Machine-learning estimates, not calculations

ML-estimated r2SCAN+rVV10 run on tetragonal CdAs2(100) covered by hexagonal NbSi2(10-11) (remark: this method failed a lab check: work of separation) finished: separation work = 1.72 J/m2
ML-estimated r2SCAN+rVV10 run on In(101)/tugarinovite-structured MoO2(−101) stack (remark: this method has passed no lab check, and failed one on pairs that react) finished: ideal work of separation (W_sep) = 0.75 J/m2
ML-estimated r2SCAN+rVV10 run on Pm-3m MgAg(100) on I4/mcm Ta2Si(101) finished: separation work = 2.62 J/m2
ML-estimated r2SCAN+rVV10 run on cubic ZrN(100) covered by cubic ZrRu(100) finished: separation work = 5.1 J/m2